Formula, Symmetry, Method, Result
BaAl2Ag4Ge3Te9S3, P21/m, ML-r2SCAN+rVV10 and r2SCAN, h⁺ polaron eff. mass 0.6 m0
Na3Ga(IO3)6, P-1, ML-r²SCAN, gap to the next-higher conduction band 0.2 eV